# A fitted model's guesses (not calculations)

Compound & Method & Density [g/cm³] \\
\hline
amorphous silicon yttrium aluminum oxide (Y/(Si+Y+Al) = 0.19, Al/(Si+Y+Al) = 0.14) & an ML model of a learned potential & 2.82 \\